Machine-learning estimates for known or invented materials

Calculations on monoclinic K2Y2B2TeO10 (P2_1/c) with ML-r2SCAN yield a formation enthalpy of -2.64 eV/atom.